Machine-learning estimates, not calculations

P63/mmc Cr2AlC(0001) on P41212 SiO2(001)
functional: ML-estimated r2SCAN+rVV10
remark: this method failed a lab check: work of separation
work of separation: 2.51 J/m²

P-62m Pd2Si(0001) on R-3m Bi2GeTe4(0001)
functional: ML-estimated r2SCAN+rVV10
remark: this method failed a lab check: work of separation
work of separation: 0.97 J/m²

cubic YB12(111)/cubic LaMg2(111) interface
functional: ML-estimated r2SCAN+rVV10
work of separation: 4.53 J/m²

fcc Pd(110)/bcc Nb(110) interface
functional: ML-estimated r2SCAN+rVV10
work of separation: 5.09 J/m²

hexagonal TiB2(10-11)/hexagonal Ru(0001) interface
functional: ML-estimated r2SCAN+rVV10
work of separation: 4.58 J/m²

cubic LuRh2(110)/orthorhombic ScAlO3(001) interface
functional: ML-estimated r2SCAN+rVV10
remark: this method failed a lab check: work of separation
work of separation: 2.05 J/m²

R-3m AgScO2(01-12) on Pnma BaCu2S2(100)
functional: ML-estimated r2SCAN+rVV10
work of separation: 1.07 J/m²

cubic BaO(100)/orthorhombic OsP2(101) interface
functional: ML-estimated r2SCAN+rVV10
work of separation: 0.82 J/m²

TiSi2(010) (Cmcm)/β′-TaRu(101) interface
functional: ML-estimated r2SCAN+rVV10
work of separation: 4.16 J/m²

R-3m CuAlO2(01-12) on Fm-3m CaF2(110)
functional: ML-estimated r2SCAN+rVV10
work of separation: 0.77 J/m²

Fm-3m TiN(100) on P4/mbm Ta3B2(110)
functional: ML-estimated r2SCAN+rVV10
work of separation: 2.98 J/m²

hexagonal Tc(10-11)/cubic TiN(100) interface
functional: ML-estimated r2SCAN+rVV10
work of separation: 3.03 J/m²

γ′-Cu3Al(001)/hexagonal NiSb(10-10) interface
functional: ML-estimated r2SCAN+rVV10
work of separation: 1.6 J/m²

fcc Au(111)/cubic Pd3Sn(110) interface
functional: ML-estimated r2SCAN+rVV10
work of separation: 2.53 J/m²

R32 Ni3Se2(01-12) on Pa-3 PtP2(100)
functional: ML-estimated r2SCAN+rVV10
remark: this method failed a lab check: work of separation
work of separation: 1.66 J/m²

bcc V(110)/rhombohedral GeTe(11-20) interface
functional: ML-estimated r2SCAN+rVV10
remark: this method failed a lab check: work of separation
work of separation: 2.87 J/m²

P63/mmc Mg(10-10) on Immm RbO(011)
functional: ML-estimated r2SCAN+rVV10
remark: this method failed a lab check: work of separation
work of separation: 0.29 J/m²

Pm-3m TlBr(110) on P-4m2 InGaP2(112) [zincblende (110)]
functional: ML-estimated r2SCAN+rVV10
work of separation: 0.65 J/m²

C2/c SrAl4O7(100) on C2/m Al2O3(100)
functional: ML-estimated r2SCAN+rVV10
work of separation: 0.79 J/m²

P-3m1 BaMg2Sb2(10-11) on Imm2 SrSi6N8(100)
functional: ML-estimated r2SCAN+rVV10
work of separation: 0.98 J/m²

Bi(0001) on TiAl-terminated Ti3AlC(111)
functional: ML-estimated r2SCAN+rVV10
remark: this method has passed no lab check, and failed one on pairs that react
work of separation: 1.45 J/m²

Cmcm Ta3N5(110) on Pnma BeAl2O4(101)
functional: ML-estimated r2SCAN+rVV10
work of separation: 2.02 J/m²

Pm-3m VTc(100) on Cmcm ZrSi(111)
functional: ML-estimated r2SCAN+rVV10
work of separation: 4.27 J/m²

Ca(001) on TaC(110)
functional: ML-estimated r2SCAN+rVV10
remark: this method has passed no lab check, and failed one on pairs that react
work of separation: 3.08 J/m²